Estimated by a model fitted to DFT

P-421c Pd4S(100) on Pm-3m SmRh(111) | ML-r2SCAN+rVV10 | work of separation 3.56 J/m^2
P-3m1 SrMg2Bi2(0001) on I4/mmm Ba2ZnN2(101) | ML-r2SCAN+rVV10 | work of separation 1.04 J/m^2
Cmcm Fe3Al2Si4(001) on P-6m2 TaN(10-10) | ML-r2SCAN+rVV10 | work of separation 2.56 J/m^2
P6/mmm ScB2(0001) on Fm-3m HfN(100) | ML-r2SCAN+rVV10 | work of separation 4.1 J/m^2
cubic NiAl(110) on triclinic Te₃SeO₈(001) | ML-r2SCAN+rVV10 (remark: this method failed a lab check: work of separation) | work of separation 0.54 J/m^2
orthorhombic MoP₂(111) on fcc Pd(100) | ML-r2SCAN+rVV10 | work of separation 3.52 J/m^2
cubic Nb₃Sn(110) on cubic ScPt(110) | ML-r2SCAN+rVV10 | work of separation 3.36 J/m^2
cubic MgAg(111) on trigonal MgBr₂(0001) | ML-r2SCAN+rVV10 (remark: this method failed a lab check: work of separation) | work of separation 0.21 J/m^2